Estimates for ideal, clean interfaces

With estimated r2SCAN+rVV10, we obtain for a tetragonal PbTiO3(100)/cubic CuBr(110) stack a W_sep of 0.41 J m⁻². With estimated r2SCAN+rVV10, we obtain for a monoclinic Te2O5(001)/antifluorite Na2Te(110) stack a W_sep of 0.78 J m⁻². With estimated r2SCAN+rVV10, we obtain for a tetragonal MoO2(101)/aragonite-type NdBO3(100) stack (remark: this method failed a lab check: work of separation) a W_sep of 1.6 J m⁻². With estimated r2SCAN+rVV10, we obtain for I4/mmm Ca4P2O(001) on Fm-3m SnF3(100) a W_sep of 1.32 J m⁻². Calculations on a L12 Ni3Si(100)/monoclinic Gd3BiO3(20-1) stack with estimated r2SCAN+rVV10 (remark: this method failed a lab check: work of separation) yield a W_sep of 2.85 J m⁻². Calculations on the wurtzite-type BeO(10−10)–Cu3Au(111) interface with estimated r2SCAN+rVV10 (remark: this method failed a lab check: a work of adhesion's change between two substrates) yield a W_sep of 0.64 J m⁻². Calculations on a tetragonal Ta2Se(001)/tetragonal MoSi2(110) stack with estimated r2SCAN+rVV10 yield a W_sep of 0.84 J m⁻². Calculations on a CrB-type TaB(111)/perovskite YCrO3(001) stack with estimated r2SCAN+rVV10 (remark: this method failed a lab check: work of separation) yield a W_sep of 2.69 J m⁻². Calculations on Fm-3m Co2MnSn(110) on Pm-3m CoAl(110) with estimated r2SCAN+rVV10 yield a W_sep of 3.91 J m⁻². Calculations on the Fe2P-type Pd2Si(10−11)–AgMg(110) interface with estimated r2SCAN+rVV10 (remark: this method has passed no lab check, and failed one on pairs that react) yield a W_sep of 2.3 J m⁻². Calculations on a cubic LaSe(100)/orthorhombic IrGe(101) stack with estimated r2SCAN+rVV10 yield a W_sep of 2.31 J m⁻². Calculations on a tetragonal Ta3B2(100)/tetragonal SrWO4(101) stack with estimated r2SCAN+rVV10 (remark: this method failed a lab check: work of separation) yield a W_sep of 1.26 J m⁻². Calculations on a hexagonal Ti(10-10)/fcc Ag(100) stack with estimated r2SCAN+rVV10 yield a W_sep of 3.04 J m⁻². With estimated r2SCAN+rVV10, we obtain for a TaN(11-20) [P-62m]/cubic NaF(100) stack (remark: this method failed a lab check: work of separation) a W_sep of 0.27 J m⁻². Calculations on a cubic CdF2(110)/cubic RuS2(100) stack with estimated r2SCAN+rVV10 yield a W_sep of 0.91 J m⁻². With estimated r2SCAN+rVV10, we obtain for a rhombohedral NaYS2(0001)/rock-salt TbN(100) stack a W_sep of 0.51 J m⁻².